Surrogate-model predictions

Pm-3m YbHg(111) on R-3m RbDyO2(0001) was studied in ML-estimated r2SCAN+rVV10 (remark: this method failed a lab check: work of separation), where its work of separation equals 0.47 J/m².

Within ML-estimated r2SCAN+rVV10, Fd-3m Bi2Ru2O7(111) on R-3m TlBiS2(0001) (remark: this method failed a lab check: work of separation) is found to have a work of separation of 0.4 J/m².

Within ML-estimated r2SCAN+rVV10, a LaCu2(0001)/Ag2O3(110) junction (remark: this method failed a lab check: work of separation) is found to have a work of separation of 9.56 J/m².

Within ML-estimated r2SCAN+rVV10, a ZrCoBi(110)/ScPdSb(100) junction is found to have a work of separation of 1.75 J/m².

Within ML-estimated r2SCAN+rVV10, a cubic C(111)/SrZn2As2(0001) junction is found to have a work of separation of 0.69 J/m².

an YPtSb(100)/CaTe(100) junction was studied in ML-estimated r2SCAN+rVV10, where its work of separation equals 1.39 J/m².

Within ML-estimated r2SCAN+rVV10, F-43m BAs(110) on R-3 MgPdF6(01-12) is found to have a work of separation of 1.71 J/m².

Within ML-estimated r2SCAN+rVV10, a Cr2AlC(0001)/Te2O5(10-1) junction (remark: this method failed a lab check: work of separation) is found to have a work of separation of 3.61 J/m².